ML-r2SCAN meta-GGA gives Sc6Zr8B12N9 (P-42m) a C12 of 112 GPa. ML-r2SCAN shifted to the HSE06 gap gives ScMgS2Br (Cc) an estimated optical absorption onset relative to E_g of 0.243 eV. ML-r2SCAN+U gives CuY2PoO6 (R3) an energy of the next same-spin conduction band above the lowest conduction band of 2.36 eV. ML-r2SCAN meta-GGA predicts that Sn9In4Zr6Li12NaSb3 (P1) has a C33 of 107 GPa.